Surrogate-model predictions

Q: What does ML-r2SCAN+rVV10 give for I4/mcm CuAl2(101) on C2/m NbSb2(10-1)?
A: The work of separation is 1.43 J/m².

Task: estimate the ML-r2SCAN+rVV10 result for hexagonal BaAg<sub>5</sub>(10-10)/hexagonal BN(0001) (remark: this method failed a lab check: work of separation).
Answer: work of separation 0.47 J/m²

Q: What does ML-r2SCAN+rVV10 give for Fd-3m YRh2(110) on R-3m Y2C(10-14)?
A: The work of separation is 3.27 J/m².

Q: What does ML-r2SCAN+rVV10 give for orthorhombic TaNi<sub>3</sub>(100)/cementite-type Cr<sub>3</sub>C(010)?
A: The work of separation is 5.59 J/m².

Q: What does ML-r2SCAN+rVV10 give for M'-type GdTaO<sub>4</sub>(001)/orthorhombic PdSe<sub>2</sub>(001)?
A: The work of separation is 0.32 J/m².

Q: What does ML-r2SCAN+rVV10 give for orthorhombic MoGe<sub>2</sub>(101)/trigonal SrZn<sub>2</sub>P<sub>2</sub>(0001) (remark: this method failed a lab check: work of separation)?
A: The work of separation is 1.5 J/m².

Q: What does ML-r2SCAN+rVV10 give for hexagonal Hf<sub>5</sub>Ge<sub>3</sub>(0001)/hexagonal Hf<sub>5</sub>Si<sub>3</sub>(0001)?
A: The work of separation is 4.56 J/m².

Q: What does ML-r2SCAN+rVV10 give for trigonal Li<sub>2</sub>ZrF<sub>6</sub>(10-10)/rhombohedral AgInO<sub>2</sub>(01-12)?
A: The work of separation is 0.43 J/m².

Q: What does ML-r2SCAN+rVV10 give for I4/mcm Pt3Ge(211) on C2/c CaAl4O7(100) (remark: this method failed a lab check: work of separation)?
A: The work of separation is 1.14 J/m².

Task: estimate the ML-r2SCAN+rVV10 result for cubic LaMg(100)/cubic Co<sub>2</sub>MnSi(111).
Answer: work of separation 3.24 J/m²

Q: What does ML-r2SCAN+rVV10 give for cubic AgBr(100)/orthorhombic Si<sub>2</sub>N<sub>2</sub>O(100)?
A: The work of separation is 0.96 J/m².

Task: estimate the ML-r2SCAN+rVV10 result for Cu3Au-type NbIr<sub>3</sub>(110)/monoclinic Pd<sub>5</sub>B<sub>2</sub>(100).
Answer: work of separation 4.52 J/m²

Task: estimate the ML-r2SCAN+rVV10 result for monoclinic YTaO<sub>4</sub>(010)/tetragonal PbTiO<sub>3</sub>(100).
Answer: work of separation 1.14 J/m²

Task: estimate the ML-r2SCAN+rVV10 result for I4/m Hf5Te4(110) on I41/amd In2S3(001) (remark: this method failed a lab check: work of separation).
Answer: work of separation 0.95 J/m²

Q: What does ML-r2SCAN+rVV10 give for Pnma SnSe(100) on F-43m InAs(110)?
A: The work of separation is 0.33 J/m².

Q: What does ML-r2SCAN+rVV10 give for P-421m AgYTe2(001) on Pnma LaBO3(101)?
A: The work of separation is 0.98 J/m².

Q: What does ML-r2SCAN+rVV10 give for cubic TaN(100)/SnSe(010) (Cmcm) (remark: this method failed a lab check: work of separation)?
A: The work of separation is 1.39 J/m².

Q: What does ML-r2SCAN+rVV10 give for tetragonal FeNi(101)/orthorhombic Mo<sub>2</sub>C(111)?
A: The work of separation is 3.64 J/m².

Q: What does ML-r2SCAN+rVV10 give for CaCu5-type YCo<sub>5</sub>(0001)/tetragonal Hf<sub>2</sub>Ge(101)?
A: The work of separation is 4.07 J/m².

Q: What does ML-r2SCAN+rVV10 give for Mo(110) on WO3(001) (monoclinic tungsten trioxide structure) (remark: this method failed a lab check: a work of adhesion's change between two substrates)?
A: The work of separation is 1.96 J/m².

Q: What does ML-r2SCAN+rVV10 give for monoclinic Ni<sub>3</sub>Sn<sub>4</sub>(20-1)/orthorhombic Cs<sub>2</sub>S<sub>3</sub>(110) (remark: this method failed a lab check: work of separation)?
A: The work of separation is 0.54 J/m².

Task: estimate the ML-r2SCAN+rVV10 result for hexagonal Nb<sub>4</sub>AlC<sub>3</sub>(0001)/cubic Li<sub>2</sub>S(110) (remark: this method failed a lab check: work of separation).
Answer: work of separation 1.37 J/m²

Q: What does ML-r2SCAN+rVV10 give for R3m Sb2TeSe2(0001) on R-3m BaGeF6(11-20)?
A: The work of separation is 0.2 J/m².

Task: estimate the ML-r2SCAN+rVV10 result for orthorhombic Mo<sub>2</sub>C(010)/pyroxene-type BiGaO<sub>3</sub>(100) (remark: this method failed a lab check: work of separation).
Answer: work of separation 2.63 J/m²